Predictions of a model fitted to DFT for materials that may not exist (not calculations).

With ML-r²SCAN, we obtain for amorphous Mg54Sr33Si13 oxide (remark: a learned potential made the glass) a formation energy E_f of -2.94 eV per atom.

Calculations on V_F in Sr2MgSbO5F in Pc, No. 7 with ML-DD-RSH-CAM (remark: further charges may be stable) yield an acceptor ionization energy (-/0) of 5.85 eV.

With ML-HSE, we obtain for a (10-13)-oriented surface of Sn2As2Se5 in P-3m1, No. 164 (from the bulk band edges) an ionization energy of 4.67 eV.

With ML-r²SCAN+rVV10, we obtain for a (103)-oriented surface of Y6In3O2 in I4/mmm, No. 139 an E_surf of 1.21 J/m2.

With ML-r²SCAN, we obtain for CaCoGe3 in Pm-3n, No. 223 an intrinsic resistivity at 300 K of 47 μΩ·cm.

Calculations on Rb and Na on each other's sites in RbNaPbO3 in Cmcm (charge: 0) with ML-r²SCAN yield an antisite pair formation energy (nearby sites) of 1.76 eV.

Calculations on Y2Te8Mo2Pb in P63/mmc, No. 194 (300 K) with ML-r²SCAN yield a κL (isotopically pure) of 1.21 W m-1 K-1.

With ML-r²SCAN with HSE06 band edges, we obtain for V_Ga in strontium selenogallate in Fddd, No. 70 (under the most favorable growth conditions for the defect) (remark: further charges may be stable) a defect formation enthalpy with the Fermi energy at midgap of 1.70 eV.

Calculations on O vacancy in Y3Lu5O12 in Ia-3d with ML-DD-RSH-CAM (remark: further charges may be stable) yield a (0/+) CTL above the VBM of 4.99 eV.

Calculations on the (110) surface of V2Fe3Si in I41/amd with ML-r²SCAN+rVV10 yield a work function Φ of 4.74 eV.

With ML-r²SCAN+rVV10 with HSE06 band edges, we obtain for tetragonal PbTiO3(100) with a hexagonal Ru(0001) overlayer (remark: this method failed a lab check) an electron barrier height of 0.59 eV.

With an ML model of a learned potential, we obtain for a-Mg0.86Sr0.14OxNy (N/(N+O) = 0.35) a ρ_mass of 3.24 g/cm³.

With ML-r²SCAN+rVV10 with HSE06 band edges, we obtain for K(110) on La-ended La2SiO5(010) (X1 oxyorthosilicate structure) an electron barrier height of 1.26 eV.

With ML-r²SCAN, we obtain for the (101) surface of Au2SnF8 in P-1 an E_surf of 0.20 J/m2.

With ML-r²SCAN+rVV10 with HSE06 band edges, we obtain for cubic ScNiSb(110) with a cubic Pt(100) overlayer (remark: this method failed a lab check) an electron barrier height of 0.27 eV.

With ML-r²SCAN+rVV10, we obtain for Li3Y2H5Se3BrCl3 in P-1, No. 2 an effective mass of electrons of 1.83 m_e.

Calculations on LiAl2VN4 in P21, No. 4 with ML-r²SCAN yield a ΔHf of -1.30 eV per atom.

Calculations on In0.1875Ga0.8125As0.3125P0.6875/AlAsP (93.75% P) on a (001) GaP substrate with ML-HSE06 + SOC (remark: this method failed a lab check) yield a valence band discontinuity ΔEv (positive if higher in In0.1875Ga0.8125As0.3125P0.6875) of 0.89 eV.

Calculations on the interface between YIr2 and InAlAs2(001) with ML-r²SCAN yield a specific interface energy γi of 0.42 J/m2.

With ML-r²SCAN+rVV10, we obtain for La2YSnBa in P4/mmm, No. 123 a bulk modulus of 34.4 GPa.

Calculations on a (210)-oriented surface of MoFeGe in Pnma, No. 62 with ML-r²SCAN yield a work function Φ of 4.60 eV.

With ML-r²SCAN, we obtain for Mg3Si on amorphous Al2O3 (remark: a learned potential made the glass; this method failed a lab check) an effective work function (EWF) of 3.31 eV.

With ML-r²SCAN+rVV10, we obtain for Sn4Te2SeS in R-3m, No. 166 a rigidity modulus of 30.7 GPa.

Calculations on Hf5Si3 on α-Ga2O3(0001) with ML-r²SCAN yield a specific interface energy γi of -3.53 J/m2.